Estimated by a model fitted to DFT

According to ML-predicted HSE06, the O self-interstitial next to a Hf-site vacancy in monoclinic HfO2 (P21/c, #14) (remark: shallow levels aren't counted) has a (2-/4-) transition level above the valence band of 2.47 eV.